Properties predicted by machine learning for materials that may not exist:

[ML-DFT (r2SCAN)] BaSr2Cu (I4/mmm): bulk modulus K = 14.8 GPa
[ML-hybrid DFT (HSE06)] amorphous Mg48Al32Si20 oxide (remark: a learned potential made the glass): predicted E_g including tail states = 5.02 eV
[an ML model of a dielectric-dependent hybrid + SOC] β-Al1.5In0.5O3/β-Ga2O3 on β-Al1.25In0.5Ga0.25O3(010) (remark: this method failed a lab check): barrier height for holes going from β-Al₁.₅In₀.₅O₃ to β-Ga₂O₃ = -0.26 eV
[ML-DFT (r2SCAN)] NbMo₂O₈ (C2/m, No. 12): direction-averaged coefficient of linear thermal expansion (CLTE) at room temperature = 8.7 ppm/K